Calculated results with some random noise added

Within approximate HSE06, Ta at a Hf site in Hf0.5Zr0.5O2 in hafnia's polar orthorhombic form, with Hf and Zr in alternate (001) planes (remark: some electrons of Ta_Hf(-3) may be the host's own) is found to have a transition level above valence band (-1/-3) of 4.9 eV.
Within approximate HSE06, carbon in place of one nitrogen atom in wurtzite AlN (space group P63mc) is found to have a +1/0 ionization level above the VBM of 1.35 eV.
The Ca_Ga-In_Ga pair in β-Ga2O3 was studied in approximate HSE06, where its E(+1/0) − E_VBM equals 0.91 eV.
Within approximate HSE06, N substituting for O next to one Ga atom in place of a host Si atom in α-quartz SiO2 (space group P3221) (remark: the host may rearrange around Ga_Si–N_O(+3); Ga_Si–N_O(+3) may not be converged) is found to have a ε(+3/+1) above the valence band maximum of 0.48 eV.
N at an O site paired with a missing O atom in polar orthorhombic HfO2 (space group Pca21) was studied in approximate HSE06 (remark: a level of N_O–v_O may be missing), where its transition level above valence band (+1/0) equals 4.08 eV.
The Se_S-Ti_Mo complex in molybdenite (MoS2) (space group P63/mmc) was studied in approximate HSE06, where its thermodynamic charge transition level (0/-1) from the valence band equals -0.67 eV.
A nearest-neighbor pair of substitutional Y on the Al sublattice and a Hf atom occupying an Al site in α-Al2O3 was studied in approximate HSE06, where its location of ε(+1/0) above the valence band edge equals 6.56 eV.
Within approximate HSE06, a N_O substitution in crystalline InGaZnO4, with Ga and Zn ordered in rows (remark: N_O(+5) may not be converged; N_O(+4) may not be converged) is found to have a transition level above valence band (+5/+4) of 0.39 eV.